Rough figures, taken from calculations and perturbed at random

Crystal; Symmetry; System; Method; (2+/+) defect level above the top of the valence band [eV]
α-alumina; R3̄c; Ca substitutional on Al; approximate HSE06; -0.17